- W3Ir6Ge2P in Immm: ML-r2SCAN estimated energy band gap 0.00 eV
- CeP₂Cu in P1, no. 1: ML-r2SCAN estimated energy band gap 0.00 eV